Properties predicted by machine learning for possibly hypothetical materials (not simulated directly):

When ScMnFeB2 in I-4m2 is calculated with ML-r2SCAN, the electrical resistivity at 300 K is 24.0 micro-ohm cm. When ordered Ge$_{0.5}$Si$_{0.5}$Ga in Cmme is calculated with ML-PBEsol, the electrical resistivity at 300 K is 31.5 micro-ohm cm. When Y6IrO4 in I4/mmm is calculated with ML-PBEsol, the electrical resistivity at 300 K is 60 micro-ohm cm. When Au$_5$PdZr$_6$ in C2/m is calculated with ML-r2SCAN, the electrical resistivity at 300 K is 48 micro-ohm cm. We ran ML-PBEsol on AlRh$_5$ in Pnma and found that its electrical resistivity at 300 K is 40.2 micro-ohm cm. When Ti$_2$BaN in Cmmm is calculated with ML-r2SCAN, the electrical resistivity at 300 K is 41.0 micro-ohm cm. We ran ML-PBEsol on TiSc$_2$Hf$_{12}$O$_4$ in R3m and found that its electrical resistivity at 300 K is 78 micro-ohm cm. When TmAgSn in P63mc is calculated with ML-r2SCAN, the electrical resistivity at 300 K is 27.2 micro-ohm cm.